## Mn7C (Pmm2)
ML-r2SCAN results
lowest plasmon excitation energy: 14 eV